Surrogate-model predictions.

amorphous Al47Si36Ta17 oxynitride with 9% N
functional: an ML model of a learned potential
density (d): 3.6 g/cm³

non-crystalline Te33Sb25S20Se13Ge9
functional: an ML model of a learned potential
density (d): 4.9 g/cm³